Machine-learning estimates, not calculations

Crystal, Functional, Remark, Work per unit area to separate the interface into two free surfaces [J m-2]
trigonal Sb2Te(0001)/tetragonal ZnP2(001) stack, surrogate r2SCAN+rVV10, this method failed a lab check: work of separation, 0.4
cubic Co2MnGa(100)/α-Ta(100) stack, surrogate r2SCAN+rVV10, -, 5
R-3m Bi(01-12) on Fm-3m Pd(110), surrogate r2SCAN+rVV10, -, 2.6
B2 VTc(110)/cubic InP(110) stack, surrogate r2SCAN+rVV10, this method failed a lab check: work of separation, 3
cubic TaN(100)/L12 ScRh3(100) stack, surrogate r2SCAN+rVV10, -, 4.2
cubic Fe4N(100)/trigonal Ti2O(01-11) stack, surrogate r2SCAN+rVV10, -, 3.9
pyrite-type PdAs2(111)/cubic Mg2Sn(111) stack, surrogate r2SCAN+rVV10, this method failed a lab check: work of separation, 1.6
Cmcm TaB(001) on Cmcm InVO4(010), surrogate r2SCAN+rVV10, this method failed a lab check: work of separation, 2.7
P42/mnm ZnF2(101) on Fm-3m LiI(110), surrogate r2SCAN+rVV10, -, 0.7
bcc Mo(100)/cubic AuZn(100) stack, surrogate r2SCAN+rVV10, -, 4.5
I4/m Zr5Te4(110) on C2/c Nb2O5(001), surrogate r2SCAN+rVV10, this method failed a lab check: work of separation, 0.9
cubic ThN(100)/zinc-blende BeTe(100) stack, surrogate r2SCAN+rVV10, this method failed a lab check: work of separation, 1.7